Pd2Ta in Immm was studied in ML-r²SCAN, where its absorptive part ε2 of the complex permittivity for 633 nm light equals 19.

Rh12IrPd3 in P4/mmm was studied in ML-r²SCAN, where its absorptive part ε2 of the complex permittivity for 633 nm light equals 30.

Within ML-r2SCAN+rVV10, Sn2InBa2 in P4/mbm is found to have an absorptive part ε2 of the complex permittivity for 633 nm light of 16.

Within ML-r²SCAN, La3Ni8Bi in R3m is found to have an absorptive part ε2 of the complex permittivity for 633 nm light of 24.